# Machine-learning estimates for real and hypothetical materials (not simulated directly)

Calculations on Pa2NbHg3O9 in Cmmm with ML-r²SCAN yield a hole mass of 1.15 m_0.
With ML-r2SCAN+rVV10, we obtain for FrAg3S2 in P-3m1 a hole mass of 0.82 m_0.